Learned estimates of DFT results for materials that may not exist (not calculations)

ML-hybrid DFT (HSE06) run on Sr3CeTh2As6 (C2/m) finished: estimated smallest same-k valence-to-conduction gap with SOC = 1.05 eV
ML-hybrid DFT (HSE06) run on OsKH2Br8 (P-1) finished: estimated smallest same-k valence-to-conduction gap with SOC = 1.53 eV
ML-r2SCAN+rVV10 run on Sr3OTe2 (Pnma) finished: estimated smallest same-k valence-to-conduction gap with SOC = 2.24 eV
ML-DFT (r2SCAN) run on RbThReAs4 (P21/m) finished: estimated smallest same-k valence-to-conduction gap with SOC = 0.74 eV
ML-r2SCAN+rVV10 run on SnCd2Pa3Rb6Te12 (P-1) finished: estimated smallest same-k valence-to-conduction gap with SOC = 0.47 eV
ML-r2SCAN+rVV10 run on TiGeTe4 (Cmc2_1) finished: estimated smallest same-k valence-to-conduction gap with SOC = 0.38 eV
ML-GW (G₀W₀@r2SCAN) run on InHg2AgS4 (I-42m) finished: estimated smallest same-k valence-to-conduction gap with SOC = 0.79 eV
ML-DFT (r2SCAN) run on CaSrPo2O6 (I4/m) finished: estimated smallest same-k valence-to-conduction gap with SOC = 2.23 eV
ML-hybrid DFT (HSE06) run on InYSe2 (R3m) finished: estimated smallest same-k valence-to-conduction gap with SOC = 1.99 eV
ML-hybrid DFT (HSE06) run on Ba3CePt2O9 (P-3m1) finished: estimated smallest same-k valence-to-conduction gap with SOC = 2.48 eV
ML-hybrid DFT (HSE06) run on La3B3As4Se6 (Cm) finished: estimated smallest same-k valence-to-conduction gap with SOC = 1.23 eV
ML-r2SCAN+rVV10 run on Ba2ZnHfTe5 (Cmc21) finished: estimated smallest same-k valence-to-conduction gap with SOC = 0.30 eV